| formula | theory | shortest distance across the interface [angstrom] |
|---|---|---|
| P-3m1 MgBr2(0001) on Fm-3m Na2S(110) | ML-r²SCAN+rVV10 | 3.2 |